Surrogate-model predictions

K3AuO(100)/Ba2ZrS4(001) stack
functional: estimated r2SCAN+rVV10
work of interfacial separation: 0.5 J/m^2